# Approximate values from a learned model

compound; space group; theory; result
OsIr9Cr7Br7; I4; ML-r2SCAN+rVV10; S-wave velocity VS 1.63 km/s
Bi2ZnSr2; Ibam; ML-r2SCAN+rVV10; ε2 at 5 eV excluding the intraband (Drude) term 7.44
Sr5P4; Cmce; ML-r2SCAN + spin-orbit coupling; Eg (r2SCAN+SOC) 1.16 eV
Al3NiCa3Ge2; Imm2; ML-r²SCAN; smallest intraband plasma frequency 2.53 eV
ZnCaTe2S2; Pnnm; ML-r²SCAN; Pugh ratio (K/G) 1.91
Ca5In2Bi2; Cmce; ML-r²SCAN; cohesive energy 2.99 eV atom⁻¹
Rb3TaTe4; Pnma; ML-r2SCAN+rVV10; effective mass of electrons along the crystallographic c axis 1.99 mₑ
ZnIn; I-4; ML-r²SCAN; total DOS at the Fermi energy 0.312 per eV per atom